Estimates, from a fitted model

# ML-estimated energy gap [eV]; ML-estimated Debye temperature [K]; ML-estimated enthalpy of formation ΔH_f [eV/atom]; ML-estimated bulk modulus [gigapascals]; ML-estimated isotropic shear modulus [GPa]
K0.85Cs0.15SrCO3F: 6.4 343 -2.64 48.8 23
NdAlGeO5: 5.5 515 -3.08 143 71
Cr2.04S0.25Se2.75: 0.8 284 -0.72 66 37
SnH5CI1.3Br1.7N2: 2.0 152 -0.35 10.3 5.5
Al2FeS4: 1.9 366 -1.15 59 30
Sn0.5Sr0.5Se: 1.2 212 -1.33 42.6 22
RbP0.9Nb0.1O3: 4.1 290 -2.56 26.5 16
Mg2Nb2O6F: 4.1 522 -3.08 138 65
EuZnO2: 2.0 350 -2.54 112 48
SrTi0.92Sc0.08O3: 3.2 518 -3.47 168 100
Cr0.8Co0.2NbO4: 2.3 583 -2.62 180 90
Al2CaO3.2Ir0.8: 2.8 497 -2.79 164 90
tetragonal SrLi2GeSe4 (space group I-42m, tetragonal): 2.5 235 -1.27 36.1 18
LiLuMo2.8Cr0.2O8 (space group P3m1): 1.3 457 -2.49 152 72
Nd(InTe2)3: 0.65 170 -0.74 33.1 17
GaNb3.92Ta0.08Se8: 0.09 251 -0.94 85 38